Machine-learning estimates, not calculations

Calculations on one O atom in an interstitial position in the first coordination shell of substitutional Mg on the Ga site in wurtzite GaN (space group P63mc) with estimated HSE06 (remark: shallow levels aren't counted) yield a transition level above valence band (0/-1) of 1.19 eV.
Calculations on Au on C's site next to Sc on Si's site in 4H-SiC with surrogate HSE06 (remark: shallow levels aren't counted) yield a ε(+2/+1) referenced to the valence band edge of 0.17 eV.
Calculations on a complex of substitutional C on the O site and the Sc_La substitutional defect at nearest-neighbour separation in rhombohedral LaAlO3 with ML-estimated HSE06 (remark: shallow levels aren't counted) yield a -1/-2 ionization level above the VBM of 3.44 eV.
Calculations on Si on O's site next to interstitial Be in c-In2O3 with estimated HSE06 (remark: shallow levels aren't counted) yield a transition level above valence band (+1/0) of 2.45 eV.
With ML-predicted HSE06, we obtain for the N interstitial as a nearest neighbour of a single F atom replacing O in rutile TiO2 (remark: shallow levels aren't counted) a +3/+2 thermodynamic level (from VBM) of 1.45 eV.
Calculations on a complex of Mo replacing a Cu atom and a Fe_i interstitial in cuprite (Cu2O) with estimated HSE06 (remark: shallow levels aren't counted) yield a location of ε(+1/0) above the valence band edge of 1.67 eV.
With ML-HSE06, we obtain for Ag on Si's site next to C on Si's site in diamond cubic Si (remark: shallow levels aren't counted) a +1/0 level, VBM-referenced of 0.11 eV.
With ML-predicted HSE06, we obtain for the first-neighbour pair formed by Fe occupying one Al site and the In_Al substitutional defect in wurtzite AlN (space group P63mc) (remark: shallow levels aren't counted) a location of ε(+1/0) above the valence band edge of 0.45 eV.
With ML-estimated HSE06, we obtain for the Cu_Ge-Ga_O complex in rutile GeO2 (space group P42/mnm) (remark: shallow levels aren't counted) a ε(0/-1) above the valence band maximum of 2.79 eV.
Calculations on a Fe_i interstitial beside a Fe_Zr substitution in Hf0.5Zr0.5O2 in hafnia's polar orthorhombic form, with Hf and Zr in alternate (001) planes with ML-HSE06 (remark: shallow levels aren't counted) yield a ε(0/-1) above the valence band maximum of 3.19 eV.
With estimated HSE06, we obtain for an extra, interstitial Co atom beside a N atom occupying a S site in zinc-blende ZnS (remark: shallow levels aren't counted) a thermodynamic +1/0 level above the valence band of 1.25 eV.
With surrogate HSE06, we obtain for a nearest-neighbor pair of a Mg_W substitution and a C atom occupying a S site in bulk 2H-WS2 (remark: shallow levels aren't counted) an energy of the -2/-3 transition above the valence band top of 1.36 eV.